Surrogate-model predictions

Q: What does ML-predicted r²SCAN+rVV10 give for a film of cubic Ta (100) on rhombohedral LiNbO3 (11-20) (remark: this method failed a lab check: work of separation)?
A: The separation work is 2.63 J/m².

Task: estimate the ML-predicted r²SCAN+rVV10 result for Cr (110)/Si-terminated RuSi (111) (remark: this method has passed no lab check, and failed one on pairs that react).
Answer: ideal work of separation (W_sep) 3.78 J/m²

Task: estimate the ML-predicted r²SCAN+rVV10 result for a film of cubic ThRh3 (100) on orthorhombic YSi (111).
Answer: separation work 4.03 J/m²

Task: estimate the ML-predicted r²SCAN+rVV10 result for a film of cubic NiSi2 (111) on orthorhombic Cr3C2 (001).
Answer: separation work 3.47 J/m²

Task: estimate the ML-predicted r²SCAN+rVV10 result for a film of cubic TbMg (110) on trigonal ZrS2 (0001) (remark: this method failed a lab check: work of separation).
Answer: separation work 1.95 J/m²

Q: What does ML-predicted r²SCAN+rVV10 give for a film of tetragonal W2B (101) on orthorhombic IrGe (001)?
A: The separation work is 4.25 J/m².

Q: What does ML-predicted r²SCAN+rVV10 give for a film of cubic LuMg (110) on cubic Sc3InN (110)?
A: The separation work is 1.9 J/m².

Q: What does ML-predicted r²SCAN+rVV10 give for a film of cubic Ni3Si (110) on HfO2 (110) (Pca2_1) (remark: this method failed a lab check: work of separation)?
A: The separation work is 2.79 J/m².

Task: estimate the ML-predicted r²SCAN+rVV10 result for a film of hexagonal Cd (0001) on tetragonal AgAlS2 (101) (remark: this method failed a lab check: work of separation).
Answer: separation work 0.72 J/m²

Task: estimate the ML-predicted r²SCAN+rVV10 result for a film of cubic BeS (111)A on rhombohedral CuCrO2 (1-102).
Answer: separation work 0.89 J/m²

Q: What does ML-predicted r²SCAN+rVV10 give for a film of rhombohedral RbHoS2 (10-14) on cubic InAs (110)?
A: The separation work is 0.47 J/m².

Task: estimate the ML-predicted r²SCAN+rVV10 result for a film of cubic CoSi2 (110) on tetragonal TaRu (101).
Answer: separation work 4.7 J/m²

Q: What does ML-predicted r²SCAN+rVV10 give for a film of cubic Cu (111) on tetragonal PrOI (001) (remark: this method failed a lab check: work of separation)?
A: The separation work is 0.36 J/m².

Q: What does ML-predicted r²SCAN+rVV10 give for a film of tetragonal MnIr (112) on tetragonal K2PdCl4 (111) (remark: this method failed a lab check: work of separation)?
A: The separation work is 1.65 J/m².

Q: What does ML-predicted r²SCAN+rVV10 give for Fd-3m MgCu2(110) on Pm-3m FeNi3(110)?
A: The separation work is 3.94 J/m².

Q: What does ML-predicted r²SCAN+rVV10 give for a film of cubic Al (100) on hexagonal TiB2 (0001)?
A: The separation work is 4.4 J/m².

Task: estimate the ML-predicted r²SCAN+rVV10 result for a film of cubic FeNi3 (111) on hexagonal La (0001).
Answer: separation work 3.41 J/m²

Task: estimate the ML-predicted r²SCAN+rVV10 result for Fm-3m Al(111) on Pm-3n Mo3Ge(100).
Answer: separation work 3.87 J/m²

Task: estimate the ML-predicted r²SCAN+rVV10 result for a film of cubic Fe4N (100) on cubic Pt (110).
Answer: separation work 5.9 J/m²

Q: What does ML-predicted r²SCAN+rVV10 give for P4/mmm FePt(001) on Pm-3m ScF3(100) (remark: this method failed a lab check: work of separation)?
A: The separation work is 0.56 J/m².

Task: estimate the ML-predicted r²SCAN+rVV10 result for a film of cubic PdGa (110) on W (100) (Pm-3n).
Answer: separation work 4.12 J/m²

Task: estimate the ML-predicted r²SCAN+rVV10 result for a film of cubic Nb3Pt (111) on tetragonal CaCrO4 (100) (remark: this method failed a lab check: work of separation).
Answer: separation work 3.2 J/m²

Task: estimate the ML-predicted r²SCAN+rVV10 result for P63/mmc Ru(10-11) on Fm-3m Cu(110).
Answer: separation work 3.97 J/m²

Task: estimate the ML-predicted r²SCAN+rVV10 result for I41/amd Sn(101) on F-43m ZnSe(110) (remark: this method failed a lab check: work of separation).
Answer: separation work 0.47 J/m²

Task: estimate the ML-predicted r²SCAN+rVV10 result for a film of tetragonal TiAl3 (112) on monoclinic GdTaO4 (001) (remark: this method failed a lab check: work of separation).
Answer: separation work 1.6 J/m²

Task: estimate the ML-predicted r²SCAN+rVV10 result for a film of orthorhombic Ca2Sn (100) on cubic RbBr (100).
Answer: separation work 0.58 J/m²

Q: What does ML-predicted r²SCAN+rVV10 give for R-3m RbErO2(10-14) on P21/m PbTi3O7(001)?
A: The separation work is 1.59 J/m².

Task: estimate the ML-predicted r²SCAN+rVV10 result for a film of tetragonal NbTe4 (100) on trigonal AgScSe2 (0001) (remark: this method failed a lab check: work of separation).
Answer: separation work 0.8 J/m²

Task: estimate the ML-predicted r²SCAN+rVV10 result for a film of cubic TbZn (111) on orthorhombic RuAl2 (111) (remark: this method failed a lab check: work of separation).
Answer: separation work 2.79 J/m²

Task: estimate the ML-predicted r²SCAN+rVV10 result for a film of orthorhombic Ag3PS4 (010) on cubic KF (100).
Answer: separation work 0.23 J/m²

Task: estimate the ML-predicted r²SCAN+rVV10 result for P42/mnm SnO2(101) on I41/a BaMoO4(101).
Answer: separation work 0.95 J/m²

Q: What does ML-predicted r²SCAN+rVV10 give for Pmna PdP2O6(010) on I4/mmm Ca4As2O(101)?
A: The separation work is 1.27 J/m².